A fitted model's guesses for possibly hypothetical materials (not first-principles results)

Within ML-r2SCAN+rVV10 with HSE06 band edges, the ZnO2H2(010) [P212121]/BaIrO3(210) [P4mm] heterojunction is found to have a valence band discontinuity ΔE_v (positive if higher in ZnO2H2) of -2.22 eV.

the MgO2H2(0001) [P-3m1]/POBr(001) [P4/nmm] heterojunction was studied in ML-r2SCAN+rVV10 with HSE06 band edges, where its valence band discontinuity ΔE_v (positive if higher in MgO2H2) equals 0.94 eV.